formula	symmetry	theory	hole eff. mass [mₑ]
KLu(BH4)4	I41/a	ML-DFT (r2SCAN)	8.0
cesium tetrabromogallate (CsGaBr4)	#62	ML-r2SCAN+rVV10	3.5
Bi2OS2	R-3m	ML-HSE06+SOC	0.57
Ag5P5Cl18O4F4	#11	ML-DFT (r2SCAN)	7.1
Cs4Li2ZnNi2O12	#4	ML-r2SCAN+U	18.8
RbSbBrF3	#44	ML-DFT (r2SCAN)	2.18
C13H19NO3	#4	ML-r2SCAN+rVV10	11.4
NdAlF6	R-3	ML-DFT (r2SCAN)	9.6
RbHg3Cl7	#12	ML-DFT (r2SCAN)	2.53
ScSbTe3	#62	ML-r2SCAN+rVV10	0.80
Mg3BeCl8	#166	ML-r2SCAN+rVV10	2.49
C16H10BrNO3	P-1	ML-r2SCAN+rVV10	7.7
Li2SiSnB2Te8	#82	ML-DFT (r2SCAN)	0.65
La5Ti6V9O30	#148	ML-DFT (r2SCAN)	9.1
Y2PMoO6	#12	ML-r2SCAN+U	4.6
K2CaCdAs2	Pmc21	ML-r2SCAN+rVV10	0.75